Predictions of a model fitted to DFT for known or invented materials (not simulated directly)

Task: estimate the ML-r2SCAN+U result for CrWO₄ (space group Cmmm).
Answer: estimated derivative of the smallest direct gap with respect to ln V 1.55 eV

Q: What does ML-r2SCAN+rVV10 give for Fe₆H₁₅BaO₁₃P₃ (space group P1̄)?
A: The estimated derivative of the smallest direct gap with respect to ln V is 0.60 eV.

Q: What does ML-r2SCAN+U+rVV10 give for ordered VI₀.₁₂₅Br₀.₈₇₅N (space group Pmmn)?
A: The estimated derivative of the smallest direct gap with respect to ln V is 0.13 eV.

Q: What does ML-r2SCAN+rVV10 give for Bi₃PdGe₂Sb₃O₁₈ (space group P312)?
A: The estimated derivative of the smallest direct gap with respect to ln V is -0.10 eV.

Task: estimate the ML-r2SCAN result for YSi₆N₈ (space group Imm2).
Answer: estimated derivative of the smallest direct gap with respect to ln V 0.61 eV

Task: estimate the ML-r2SCAN result for Ra₂ZnAs₂ (space group Ibam).
Answer: estimated derivative of the smallest direct gap with respect to ln V 0.19 eV

Task: estimate the ML-r2SCAN+rVV10 result for Pb₄O₂(SeO₄)(OH)₂ (space group P1̄).
Answer: estimated derivative of the smallest direct gap with respect to ln V 1.83 eV

Task: estimate the ML-r2SCAN result for RaCd3Ir2F16 (space group P-1).
Answer: estimated derivative of the smallest direct gap with respect to ln V 0.50 eV

Task: estimate the ML-r2SCAN result for Cu2TiF8 (space group C2/m).
Answer: estimated derivative of the smallest direct gap with respect to ln V 1.46 eV

Q: What does ML-r2SCAN give for Cu3(SeO3)2Cl2 (space group P-1)?
A: The estimated derivative of the smallest direct gap with respect to ln V is 0.20 eV.

Q: What does ML-r2SCAN+rVV10 give for NH₄PbCl₃ (space group Pnma)?
A: The estimated derivative of the smallest direct gap with respect to ln V is 1.88 eV.

Task: estimate the ML-r2SCAN+U+rVV10 result for Al₂RuN₈ (space group P1̄).
Answer: estimated derivative of the smallest direct gap with respect to ln V -0.03 eV

Task: estimate the ML-r2SCAN+rVV10 result for MnP₂O₆ (space group C2).
Answer: estimated derivative of the smallest direct gap with respect to ln V 1.09 eV

Q: What does ML-r2SCAN+rVV10 give for KCdBr₃ (space group Pnma)?
A: The estimated derivative of the smallest direct gap with respect to ln V is -0.96 eV.

Q: What does ML-r2SCAN+U give for K₃Eu(PO₄)₂ (space group P2₁/m)?
A: The estimated derivative of the smallest direct gap with respect to ln V is -1.18 eV.

Task: estimate the ML-r2SCAN+rVV10 result for CdHgTeBr (space group P1̄).
Answer: estimated derivative of the smallest direct gap with respect to ln V 0.59 eV